Machine-learning estimates, not calculations

## hexagonal Ta$_2$AlC(0001) grown on tetragonal TiAl(101)
ML-estimated r²SCAN+rVV10 results
work of separation: 4.64 J/m²